## Fe3Sn gate on Al2O3, with 7 O/nm² at the interface
ML-r2SCAN results
remark: a learned potential made the glass
rigid work of separation: 1.8 J m-2

## Li6B4O9 (P2_1/c)
ML-HSE06 results
predicted energy gap: 7.0 eV

## Ti4Pa6Zr2O27 (Pmmn)
ML-r2SCAN results
bulk modulus B0: 200 GPa

## WRbSbO6 (P4_1), temperature: 300
ML-r2SCAN results
isotropic average of the lattice thermal conductivity tensor at 300 K without isotopic disorder (phonon Boltzmann equation, r2SCAN meta-GGA): 1.7 W/(m·K)

## Rh2CuTe6 (P-31m), (0001) facet
ML-r2SCAN+D4 results
WF: 5.0 eV

## sulvanite-type Cu3VSe4 (110)/anti-Ruddlesden-Popper Ca4P2O (001) heterojunction
ML-r2SCAN+rVV10 with HSE06 band edges results
hole barrier from Cu3VSe4 into Ca4P2O: -0.4 eV

## V2Ti3O7 (Cm)
ML-HSE06 results
optical dielectric constant: 7.5

## PdSi on 3C-SiC(110)
ML-r2SCAN with HSE06 band edges results
remark: this method failed a lab check
n-SBH: 0.6 eV

## amorphous Si-Sr-O-N (cation ratio Si:Sr = 87:13, N/(N+O) = 0.12)
ML-r2SCAN results
remark: a learned potential made the glass
predicted energy gap including band tails: 3.8 eV

## Si2N2O (010) with a Re (0001) overlayer
ML-r2SCAN+rVV10 with HSE06 band edges results
n-SBH: 4.1 eV

## HfSeO (P3m1)
ML-TASK results
predicted energy gap: 2.4 eV

## amorphous Al59Te25Si16 oxide
ML-r2SCAN results
remark: a learned potential made the glass
low-frequency dielectric constant: 9